crystal & method & remark & valence-band offset (Si0.40625Ge0.59375 minus Ge) [eV] \\
\hline
Si0.40625Ge0.59375–Ge heterointerface, coherently strained to (001)-oriented GaAs & ML-HSE06 + spin-orbit coupling & this method failed a lab check & -0.3 \\